Estimates, from a fitted model

Columns: ML-estimated bandgap [electron volts]; ML-estimated volume per atom [Å³ per atom]
FeSe0.92 = 0.91 19.07
STl3 = 0.75 28.1
Rb2Zn2Te3 (P21/c) = 2.55 34.8
GaSb4Se8 = 1.08 27.1
BaGeHgS4 = 3.12 26.3
Li3CdGeSb3 = 0.56 23.9
InP0.94Sb0.06 = 1.21 25.8
PH4MnCl3 (P6_3/mmc) = 4.56 16.87
Al4BiS2 = 0.94 22.9
Ge0.29Sn0.71Sb2Se4 = 0.74 26.5
Al0.85Ga0.15As0.17Sb0.83 = 1.42 27.8
Cd0.5In0.45Ga1.8Ag0.25Te4 = 1.05 31.6
Nd3GaCuPdSe9 = 1.15 23.5
Rb2NaVSe4 = 1.72 31.9
Cs3Sb0.13Bi1.87Cl9 = 3.07 33.5
Ce8Bi2S15 = 1.37 24.6
K3Al2P3S12 = 3.20 25.2
Mn0.83Co0.17O = 3.31 10.95
Rb4BiSbBr12 = 2.24 35.8
Na2MoSeS6 (P2_13) = 1.87 23.5
SrCu0.1Ag1.9Te2 = 1.48 28.0
Rb2Mn3Sn2S8 = 2.05 26.7
CsHgBTe3 = 1.59 35.5
Sr2Zn2SeSO2 = 3.03 19.76
Li2Nb4Se4O19 = 3.61 13.36
TeCl1.95Br0.05 = 2.25 30.2
Cs0.94Rb0.06GaS2 = 3.87 29.7
Cs3TmCeVS7 = 1.82 29.3
Sc2ZnTe4 = 0.59 29.0
Cd0.9Mg0.1Te = 1.71 33.3
Cu1.92O0.2673S0.7227N0.09 (Pn-3m) = 1.95 14.52
Cs2AgBr2Cl = 3.82 36.7